Task: estimate the ML-r2SCAN+U result for monoclinic Zr3Ti3Hg4O16 (C2/c).
Answer: estimated bandgap 2.4 eV

Task: estimate the ML-r2SCAN+rVV10 result for monoclinic C11H12ClN (P2_1).
Answer: estimated bandgap 3.6 eV

Q: What does ML-r²SCAN give for tetragonal Lu2Ti2Nb3Tl2C2N4 (I4/mmm)?
A: The estimated bandgap is 0.0 eV.

Q: What does ML-r2SCAN+rVV10 give for rhombohedral MgHfPt2Sb2 (R3m)?
A: The estimated bandgap is 0.1 eV.

Q: What does ML-r2SCAN+rVV10 give for pyrochlore cadmium pyrotantalate?
A: The estimated bandgap is 2.6 eV.

Q: What does ML-r2SCAN+rVV10 give for trigonal YAu4P2F (P3)?
A: The estimated bandgap is 0.0 eV.

Q: What does ML-r²SCAN give for BaZnF4 (P21/c)?
A: The estimated bandgap is 5.5 eV.

Task: estimate the ML-r2SCAN+rVV10 result for rhombohedral ordered CsSe0.75S0.25 (R3m).
Answer: estimated bandgap 1.4 eV

Task: estimate the ML-r²SCAN result for triclinic Be13Si3Al6Pd2 (P1).
Answer: estimated bandgap 0.0 eV

Task: estimate the ML-r²SCAN result for monoclinic Ti2Fe2NiAu (Cm).
Answer: estimated bandgap 0.0 eV

Task: estimate the ML-r2SCAN+rVV10 result for Bi10MnTe7 (C2/m).
Answer: estimated bandgap 0.0 eV

Task: estimate the ML-r2SCAN+rVV10 result for triclinic C16H12N2O5 (P-1).
Answer: estimated bandgap 2.1 eV